Estimates, from a fitted model

# ML-estimated band gap [eV]; ML-estimated Debye characteristic temperature [kelvins]; ML-estimated total thermal conductivity [W m⁻¹ K⁻¹]
AgGa3Te5 1.19 194 1.42
K2TeI7Cl3 1.71 111 0.388
ErSBr 3.78 187 2.68
PbTe0.6S0.4 0.31 172 1.18
Zn0.92Mn0.08Cu3H6Cl2O6 2.74 357 2.23
Sr0.02Ca1.98SiO4 6.75 592 3.42
PdSe1.6S0.4 0.61 202 10.1
Fe1.23Mg0.77SiO4 3.53 608 3.33